Machine-learning estimates, not calculations

Compound	Symmetry	System	Method	Migration barrier [eV]
orthorhombic Si2N2O	-	Ti_i migration, charge state +4	surrogate r2SCAN meta-GGA	1.18
zircon-type ZrSiO4	-	Ti_i migration, charge state 0	ML-estimated r2SCAN meta-GGA	0.57
SiC	P63mc	Cd migration by the vacancy mechanism, 4H, on C's site, paired with a vacancy of C, charge +2	ML-predicted r2SCAN meta-GGA	4.68
zinc blende GaAs	-	diffusion of the F_As-V_As complex, charge state +3	ML-predicted r2SCAN meta-GGA	2.22
bixbyite In2O3	-	Zn_i migration, charge state 0	ML-predicted r2SCAN meta-GGA	0.68
zinc blende ZnTe	-	diffusion of the Si_Zn-V_Zn complex, charge state -2	estimated r2SCAN meta-GGA	1.72
rhombohedral YOF	-	Bi_i migration, charge state -1	surrogate r2SCAN meta-GGA	1.35
rock salt TiN	-	diffusion of the Sb_Ti-V_Ti complex	ML-estimated r2SCAN meta-GGA	3.88
anatase TiO2	-	Si_i migration, charge state +2	surrogate r2SCAN meta-GGA	1.29
GaP	F-43m	Mo migration by the interstitial mechanism, zinc-blende, charge +2	ML-r2SCAN meta-GGA	1.24
BN	P63/mmc	Se migration by the interstitial mechanism, hexagonal, charge -2	ML-HSE06 hybrid DFT	0.63
zinc blende AlAs	-	diffusion of the C_As-V_As complex, charge state -2	ML-r2SCAN meta-GGA	2.55
zinc blende BAs	-	H_i migration, charge state -1	ML-predicted r2SCAN meta-GGA	1.11
bulk 2H-MoS2	-	interstitial vanadium diffusion, charge state +1	ML-predicted HSE06 hybrid DFT	1.18
diamond-cubic Si	-	diffusion of the Zr_Si-V_Si complex, charge state -2	ML-predicted r2SCAN meta-GGA	2.26
InP	F-43m	Ti migration by the interstitial mechanism, zinc-blende, charge +3	surrogate r2SCAN meta-GGA	1.61
GaSb	F-43m	Pt migration by the interstitial mechanism, zinc-blende, charge +2	estimated r2SCAN meta-GGA	0.76
HfO2	Pca21	Pd migration by the interstitial mechanism, polar orthorhombic, charge 0	surrogate HSE06 hybrid DFT	1.4
rock salt MgO	-	Ag_i migration, charge state +2	ML-r2SCAN meta-GGA	0.93
SnO2	P42/mnm	W migration by the interstitial mechanism, rutile, charge +2	estimated r2SCAN meta-GGA	1.64
La2O3	P-3m1	Bi migration by the interstitial mechanism, hexagonal, charge +1	estimated r2SCAN meta-GGA	0.82
ordered zinc blende SiGe	-	Re_i migration, charge state +1	ML-r2SCAN meta-GGA	1.46
hcp Ru	-	diffusion of the Al_Ru-V_Ru complex	estimated r2SCAN meta-GGA	2.1
fluorite-type CoSi2	-	diffusion of the Y_Si-V_Si complex	ML-estimated r2SCAN meta-GGA	2.38
YF3	Pnma	W migration by the interstitial mechanism, orthorhombic, charge 0	ML-predicted r2SCAN meta-GGA	1.2
rutile GeO2	-	diffusion of the I_O-V_O complex, charge state +1	ML-r2SCAN meta-GGA	3.73
ZrO2	P42/nmc	vanadium migration by the interstitial mechanism, tetragonal, charge +3	ML-estimated r2SCAN meta-GGA	2.23
C54 TiSi2	-	diffusion of the Sb_Si-V_Si complex	ML-estimated r2SCAN meta-GGA	1.05
Al2O3	C2/m	C migration by the interstitial mechanism, θ-phase, charge +4	surrogate HSE06 hybrid DFT	1.58
tetragonal SnO	-	In_i migration, charge state +1	ML-predicted r2SCAN meta-GGA	0.77
wurtzite BeO	-	Ti_i migration, charge state +4	ML-predicted HSE06 hybrid DFT	2.27
garnet Y3Al5O12	-	Ru_i migration, charge state +4	ML-r2SCAN meta-GGA	1.49